Surrogate-model predictions

orthorhombic HfO$_{2}$ (space group Pca2$_{1}$), ($\mathrm{Sr_{Hf}}$–$\mathrm{Lu_{Hf}}$) defect complex
functional: surrogate HSE06
remark: shallow levels aren't counted
acceptor ionization energy (1-/0): 0.89 eV